Predictions of a model fitted to DFT for possibly hypothetical materials (not calculations)

With ML-DFT (r2SCAN), we obtain for K3GdI6 [C2, #5] a r2SCAN Eg w/o SOC of 2.9 eV.
Calculations on C6H16Cl2Sb2Sn [P-1, #2] with ML-DFT (r2SCAN) yield a r2SCAN Eg w/o SOC of 3.1 eV.
Calculations on BaZrP2O8 [R-3] with ML-DFT (r2SCAN) yield a r2SCAN Eg w/o SOC of 5.0 eV.
Calculations on Li3AlMo2O6(TaO4)2 [P-1] with ML-DFT (r2SCAN) yield a r2SCAN Eg w/o SOC of 3.6 eV.
With ML-DFT (r2SCAN), we obtain for tantalum pentachloride [P21/c, #14] a r2SCAN Eg w/o SOC of 3.2 eV.
With ML-DFT (r2SCAN), we obtain for Na2SbBr5 [P-1, #2] a r2SCAN Eg w/o SOC of 2.9 eV.
With ML-DFT (r2SCAN), we obtain for CsAg2VS4 [P-1] a r2SCAN Eg w/o SOC of 1.0 eV.
With ML-DFT (r2SCAN), we obtain for Rb3TaS4 [Ccce, #68] a r2SCAN Eg w/o SOC of 3.1 eV.
Calculations on Ba5Ta2Sb2O15 [P21/c] with ML-DFT (r2SCAN) yield a r2SCAN Eg w/o SOC of 4.1 eV.
Calculations on Ba2Ge5PbO14 [P21, #4] with ML-DFT (r2SCAN) yield a r2SCAN Eg w/o SOC of 2.6 eV.
Calculations on ScGa3O6 [R-3, #148] with ML-DFT (r2SCAN) yield a r2SCAN Eg w/o SOC of 4.1 eV.
With ML-DFT (r2SCAN), we obtain for RbNiTePbF9 [P4bm, #100] a r2SCAN Eg w/o SOC of 3.8 eV.
With ML-DFT (r2SCAN), we obtain for Cs3LaSb2 [Ibam, #72] a r2SCAN Eg w/o SOC of 1.1 eV.
With ML-DFT (r2SCAN), we obtain for Cs16K7Pa8HO32 [P-31c] a r2SCAN Eg w/o SOC of 2.9 eV.
Calculations on Zn3S2Br2 [Pm, #6] with ML-DFT (r2SCAN) yield a r2SCAN Eg w/o SOC of 2.9 eV.
Calculations on BeSnSbAs [Cc, #9] with ML-DFT (r2SCAN) yield a r2SCAN Eg w/o SOC of 0.5 eV.